Values estimated by a neural network for possibly hypothetical materials:

We ran ML-r2SCAN on the (01-11) surface of Hf5TiN6 (P-3m1) and found that its surface energy γ is 1.89 J m-2.

When the (112) surface of tetragonal GaAu$_2$GeO$_4$ (I$\bar{4}$2d, tetragonal) is calculated with ML-r2SCAN, the surface energy γ is 0.43 J m-2.

We ran ML-r2SCAN on orthorhombic Na$_2$Zn$_2$Si$_2$O$_7$ (Ama2, orthorhombic) and found that its effective mass (holes) is 4.6 m_e.

We ran ML-r2SCAN on triclinic Ba$_2$Na$_2$PuRu$_2$O$_{10}$ (P$\bar{1}$, triclinic) and found that its bulk modulus B$_0$ is 95 GPa.

When Fe(110) on top of SrMg$_2$Sb$_2$(0001), coincidence cell 2 is calculated with ML-r2SCAN+rVV10 with HSE06 band edges (remark: this method failed a lab check), the electron barrier height is 0.29 eV.

When I4/mcm TiSb2(110) on R-3m CuAlO2(11-20) is calculated with ML-r2SCAN+rVV10 (remark: this method failed a lab check), the W$_{sep}$ is 1.11 J m-2.

We ran ML-r2SCAN on orthorhombic Ca$_3$Ti$_3$Fe$_4$Ge$_{11}$ (Pccm, orthorhombic) and found that its estimated energy gap is 0.00 eV.

We ran an ML model of a dielectric-dependent hybrid + SOC on the BaTiO$_3$–LaGa$_{0.5}$In$_{0.5}$O$_3$ heterointerface, strained to LaScO$_3$ (001) (remark: this method failed a lab check) and found that its VBM of the first layer relative to the second layer is 0.40 eV.